## LiTm3FeO6 in R-3c, no. 167
ML-r²SCAN+U results
remark: 4f levels left out
predicted band gap E_g: 2.89 eV